# Values estimated by a neural network (not simulated directly)

We ran ML-r²SCAN on ZrInNS (space group P1) and found that its unscreened plasma frequency is 1.16 eV.
When triclinic Rb₃Ba₆Ca₃Ag₇Pd₃F₄₉ (space group P1̄, #2) is calculated with ML-r²SCAN, the electron band mass is 22.4 m_e.
When Na2ZnPo2 (space group P2/c) is calculated with ML-HSEsol, the estimated VBM–CBM gap is 1.35 eV.
We ran ML-r2SCAN+rVV10 on non-crystalline Nb₀.₀₃C₀.₉₇ (density 3.021 g/cm³) (remark: a learned potential made the glass) and found that its elastic modulus (E) is 634 GPa.
When nickel interstitial migration in monoclinic NiSiO₃ (space group C2/c, #15) (ion charge: 2, path: the easiest) is calculated with ML-HSE06 on a learned potential's paths, the migration energy barrier is 1.27 eV.
We ran ML-r2SCAN+U on Ca23CeW7PoO48 (space group P-1) and found that its estimated VBM–CBM gap is 1.23 eV.
When orthorhombic Nd₂NiB₁₀ (space group Pbam, #55) is calculated with ML-r²SCAN, the shear modulus of elasticity is 151 GPa.
We ran ML-r2SCAN+rVV10 with HSE06 band edges on Fe(110) in contact with Li₂SiO₃(100) (lithium metasilicate structure) and found that its n-type Schottky barrier height is 2.76 eV.
When the point defect V(O)⁰ in rhombohedral KAcO₂ (space group R3̄m, #166) (O-rich) is calculated with ML-r²SCAN, the E_form is 6.75 eV.
We ran ML-HSE on Fr4Cs2Zr3O9 (space group P-1) and found that its static dielectric constant κ is 11.5.
When an InAs(110)/Cu₃VS₄(100) stack is calculated with ML-r2SCAN+rVV10 (remark: this method failed a lab check), the work per unit area to separate the interface into two free surfaces is 0.64 J/m^2.
We ran ML-r²SCAN on a (311̄)-oriented surface of monoclinic Co₁₁PtGe₂₄ (space group C2/m, #12) and found that its surface energy is 1.11 J/m^2.
When La₃TaO₇(001) covered by YCuS₂(100) is calculated with ML-r2SCAN+rVV10 with HSE06 band edges, the VBM of YCuS₂ relative to La₃TaO₇ is 2.07 eV.
When tetragonal ZnBe₂Te₃ (space group I4̄m2, #119) is calculated with ML-r2SCAN+rVV10 and HSE06, the static dielectric constant κ is 8.6.
When the Si₀.₀₉₃₇₅Ge₀.₈₁₂₅Sn₀.₀₉₃₇₅–Ge₀.₉₀₆₂₅Si₀.₀₉₃₇₅ heterointerface on a (001) Ge substrate is calculated with ML-HSE06 + spin-orbit coupling (remark: this method failed a lab check), the VBM of Si₀.₀₉₃₇₅Ge₀.₈₁₂₅Sn₀.₀₉₃₇₅ relative to Si₀.₀₉₃₇₅Ge₀.₉₀₆₂₅ is 0.17 eV.
We ran ML-r2SCAN+rVV10 on hexagonal K₆Na₃GaSb₄ (space group P6₃/mmc, #194) and found that its estimated VBM–CBM gap is 1.05 eV.
When ML MoSe₂ contacted by Rh(100) is calculated with ML-r2SCAN+rVV10, the work per unit area to rigidly separate the interface is 1.55 J/m^2.
When a (102)-oriented surface of orthorhombic DyPtSb₃ (space group Pbcm, #57) is calculated with ML-r²SCAN, the work function Φ is 4.30 eV.
We ran ML-r2SCAN+rVV10 on orthorhombic CaPbSnGeTe₄ (space group Pmmm, #47) and found that its shear modulus of elasticity is 28.8 GPa.
When BL SnF₄ is calculated with ML-r2SCAN+rVV10 (remark: this method failed a lab check), the energy per unit area required to separate the layers is 0.472 J/m^2.
We ran ML-HSE on a (010)-oriented surface of orthorhombic LiGa₂VN₄ (space group Pmn2₁, #31) (from the bulk band edges) and found that its E_vac − E_VBM is 6.25 eV.
When monoclinic BaTcTaO₇ (space group P2₁, #4) is calculated with ML-r²SCAN, the bulk modulus B is 45.5 GPa.
We ran an ML model of a dielectric-dependent hybrid + spin-orbit coupling on the β-Al₀.₂₅In₀.₂₅Ga₁.₅O₃–β-Ga₁.₅In₀.₅O₃ heterointerface on a (010) β-Al₁.₅In₀.₅O₃ substrate (remark: this method failed a lab check) and found that its VBM of β-Al₀.₂₅In₀.₂₅Ga₁.₅O₃ relative to β-In₀.₅Ga₁.₅O₃ is -0.04 eV.
When tetragonal LiGa₂F₆ (space group P4₂/mnm, #136) is calculated with ML-r2SCAN, from the Fermi surface, the ⟨ħω_p⟩ is 2.78 eV.